# Approximate values from a learned model for known or invented materials (not first-principles results)

R-3m PdCoO2(01-12) on Pnma SrIn2O4(100) by ML-r2SCAN+rVV10 (remark: this method failed a lab check) => work of separation 1.5 J/m²
tetragonal Hg₂CdZnTe₄ (#111), Bᵢ, in the growth that favours it most by ML-r2SCAN with HSE06 band edges (remark: further charges may be stable) => formation energy with Fermi level in mid gap 2.8 eV
amorphous yttrium-boron-carbon-nitrogen (54 at.% Y, 14 at.% B, 23 at.% C and 9 at.% N, ρ = 2.071 g/cm³) by ML-r2SCAN+rVV10 (remark: a learned potential made the glass) => Young's modulus 74 GPa
(10-10)-oriented rhombohedral Ru₃Te₈ surface (#148) by ML-r2SCAN => work function 4.8 eV
amorphous Sb13As5Te82 by ML-HSE06 (remark: a learned potential made the glass) => estimated gap without tail states 1.1 eV
cubic CeZn₃ (#225) by ML-r2SCAN => estimated band gap 0.0 eV
hexagonal Al₅C₃N(0001) covered by fcc cobalt(111) by ML-r2SCAN+rVV10 (remark: this method failed a lab check) => work of separation 1.7 J/m²
orthorhombic CuPdO₂ (#53) by ML-r2SCAN+U => estimated band gap 1.0 eV
rhombohedral KLaTe₂(0001)/aragonite-type lanthanum borate (011) by ML-r2SCAN+rVV10 with HSE06 band edges => valence offset (film less substrate) 2.7 eV
VPt/silicon(100) Schottky contact, with interfacial F by ML-r2SCAN with HSE06 band edges (remark: this method failed a lab check) => electron barrier 0.6 eV
Ga(010) on C(110) (diamond structure) by ML-r2SCAN+rVV10 with HSE06 band edges => electron barrier 4.1 eV
monoclinic Cs₂Tl₂Sb₂O₅ (#8) by ML-r2SCAN => mean electron mass 0.8 m_e
tetragonal Ti₉V₃Fe₁₃Ir₇ (#123) by ML-PBEsol => estimated band gap 0.0 eV
rhombohedral ScCr(BO₃)₂ (#148) by ML-r2SCAN+U (remark: without LO-TO splitting) => top optical phonon 1247 cm-1
MnFeCoRh (F-43m) by ML-r2SCAN => estimated band gap 0.0 eV
rhombohedral CaMg(CO₃)₂ (#148), Oᵢ by ML-r2SCAN with HSE06 band edges (remark: further charges may be stable) => transition level above valence band (+1/0) 0.9 eV